compound & symmetry & theory & vibrational free energy at 600 K [meV per atom] \\
\hline
Rb2AuSbSe4 & P21/m & ML-r²SCAN+rVV10 & -250 \\
monoclinic Ag$_{2}$CuO$_{4}$Ti & P2/m, no. 10 & ML-r²SCAN+U & -87 \\
orthorhombic NaO$_{3}$P & Pbcm, no. 57 & ML-r2SCAN & -20 \\
AlMoO3 & Cc & ML-r²SCAN+U & -12 \\
orthorhombic Cr$_{5}$Mg$_{2}$O$_{23}$Rh$_{9}$ & Pmna, no. 53 & ML-r²SCAN+U & -17 \\
rhombohedral Bi$_{2}$OSe$_{2}$ & R3m, no. 160 & ML-r²SCAN+rVV10 & -203 \\
TaNi3 & R-3m & ML-r2SCAN & -131 \\
CaPdSeO6 & P312 & ML-r2SCAN & -19 \\
rhombohedral Cd$_{9}$GeIn$_{14}$S$_{32}$ & R3m, no. 160 & ML-r2SCAN & -153 \\
trigonal CaGePtSe$_{6}$ & P$\bar{3}$1c, no. 163 & ML-r2SCAN & -176 \\
orthorhombic F$_{4}$Zr & P2$_{1}$2$_{1}$2$_{1}$, no. 19 & ML-r²SCAN+rVV10 & -65 \\
AcF3 & Pnma & ML-r2SCAN & -123 \\
Ga7S15 & C2/c & ML-r²SCAN+rVV10 & -120 \\
tetragonal BaMg$_{2}$Na$_{6}$P$_{24}$ & I4/mmm, no. 139 & ML-r2SCAN & -117 \\
monoclinic CaCdHf$_{8}$O$_{48}$P$_{12}$ & P2$_{1}$, no. 4 & ML-r2SCAN & -14 \\
orthorhombic CaO$_{4}$Sc$_{2}$ & Imma, no. 74 & ML-r2SCAN & -36 \\
Zn3CaO4 & Pm-3m & ML-r2SCAN & -83 \\
tetragonal Fe$_{2}$Na$_{2}$OS$_{2}$ & I4/mmm, no. 139 & ML-r2SCAN & -123 \\
cubic K$_{3}$SbSe$_{3}$ & P2$_{1}$3, no. 198 & ML-r²SCAN+rVV10 & -225 \\
hexagonal K$_{2}$O$_{15}$Pd$_{3}$Sc$_{4}$Sm$_{4}$ & P$\bar{6}$m2, no. 187 & ML-r2SCAN & -76 \\
RbNa2Au3P2 & R-3m & ML-r²SCAN+rVV10 & -212 \\
triclinic Mn$_{3}$O$_{6}$Te & P1, no. 1 & ML-r²SCAN+U & -56 \\
Zr3Ag8As3 & C2/m & ML-r2SCAN & -201 \\
trigonal Ga$_{2}$Mg$_{2}$S$_{3}$Te$_{2}$ & P$\bar{3}$m1, no. 164 & ML-r²SCAN+rVV10 & -150 \\